Estimated by a model fitted to DFT

ML-estimated r2SCAN meta-GGA run on BAs (space group F-43m), vanadium migration by the interstitial mechanism, zinc-blende, charge -1 finished: migration barrier = 2.29 eV
ML-predicted r2SCAN meta-GGA run on bulk 2H-WSe2 (space group P6_3/mmc), Ni_i migration, singly positive finished: migration barrier = 0.88 eV
ML-HSE06 hybrid DFT run on tungstenite (WS2) (space group P6_3/mmc), O_i-Ti_W complex (remark: shallow levels aren't counted) finished: transition level above valence band (-1/-2) = 0.8 eV
ML-estimated HSE06 hybrid DFT run on rutile SnO2 (space group P4_2/mnm), Y_Sn-Ca_Sn complex (remark: shallow levels aren't counted) finished: transition level above valence band (+1/0) = 0.57 eV
ML-HSE06 hybrid DFT run on monoclinic HfO2 (space group P21/c), Br on O's site next to La on Hf's site finished: binding energy (positive if they attract) (Br_O(+3) + La_Hf(-1) → Br_O–La_Hf(+2)) = 1.21 eV
ML-HSE06 hybrid DFT run on h-BN, In_B-C_B complex finished: binding energy (positive if they attract) (Fermi level at mid-gap) = 0.67 eV
ML-predicted HSE06 hybrid DFT run on 4H-SiC, Sc_Si-Cl_C complex (remark: shallow levels aren't counted) finished: transition level above valence band (-1/-2) = 3.11 eV
surrogate HSE06 hybrid DFT run on zinc-blende GaAs (space group F-43m), Se on As's site next to Sn on Ga's site (remark: shallow levels aren't counted) finished: transition level above valence band (+2/0) = 1.03 eV
ML-estimated HSE06 hybrid DFT run on α-Al2O3, La_Al-Fe_Al complex finished: binding energy (positive if they attract) (Fe_Al(+1) + La_Al(0) → Fe_Al–La_Al(+1)) = 0.58 eV
surrogate HSE06 hybrid DFT run on diamond cubic Si (space group Fd-3m), Bi on Si's site next to interstitial Cu finished: binding energy (positive if they attract) (between neutral defects) = 0.31 eV
ML-HSE06 hybrid DFT run on cubic CaF2 (space group Fm-3m), Cu_i-Mo_Ca complex finished: binding energy (positive if they attract) (Mo_Ca(+1) + Cu_i(+1) → Mo_Ca–Cu_i(+2)) = 0.08 eV
surrogate HSE06 hybrid DFT run on ZnSe (space group F-43m), Cr migration by the interstitial mechanism, zinc-blende, charge +2 finished: migration barrier = 0.77 eV